an ML model of the study of adsorption in HSE06+D4 (starting from r2SCAN's structures) gives the (011̄2) facet of ErNiSnH (P3̄m1) an adsorption energy of hydrogen from HSE06 with the D4 dispersion correction of -0.6 eV.
an ML model of the study of a defect (r2SCAN+rVV10, against HSE06's band edges, with one trapped carrier's self-interaction removed) gives a substitutional Si impurity at the As site (Si_As) in Ba₃TaAs₃O (Pnma) (remark: further charges may be stable) a formation energy of the defect with the Fermi level at mid-gap, under growth conditions that favour it of 2.0 eV.